AgCuZnSnTe4 (I-4), Sr on Ag's site by ML-r2SCAN+rVV10 with HSE06 band edges (remark: further charges may be stable) -> transition level above valence band (+1/0) 0.41 eV
rhombohedral V2Mg3O8 (R-3m, no. 166), vacancy on the O sublattice by ML-HSE (remark: further charges may be stable) -> transition level above valence band (+1/0) 3.66 eV
wurtzite-stannite HgCu2SiSe4, Au-for-Hg substitution by ML-r2SCAN with HSE06 band edges (remark: further charges may be stable) -> transition level above valence band (+1/0) 0.05 eV
monoclinic Cs6BSb3 (P21/m, no. 11), vacancy on the Sb sublattice by ML-DD-RSH-CAM (remark: further charges may be stable) -> transition level above valence band (+1/0) 1.64 eV
orthorhombic GaOAt (Pnnm, no. 58), vacancy on the Ga sublattice by ML-HSE (remark: further charges may be stable) -> transition level above valence band (+1/0) 0.25 eV
monoclinic Sn3Ba2O8 (C2/m, no. 12), Sb-for-Sn substitution by ML-DD-RSH-CAM (remark: further charges may be stable) -> transition level above valence band (+1/0) 5.42 eV
Ca2AgBiS4 (Fmm2), Ge on S's site by ML-r2SCAN with HSE06 band edges (remark: further charges may be stable) -> transition level above valence band (+1/0) 0.44 eV
monoclinic TaLuO4 (C2/c, no. 15), vacancy on the O sublattice by ML-DD-RSH-CAM (remark: further charges may be stable) -> transition level above valence band (+1/0) 4.67 eV